orthorhombic Co5CrTi6 (Cmmm, No. 65) by ML-DFT (r2SCAN) => dip position in the reflection spectrum 570 nm
orthorhombic Ni21Rh2B6 (Cmcm, No. 63) by ML-DFT (r2SCAN) => dip position in the reflection spectrum 458 nm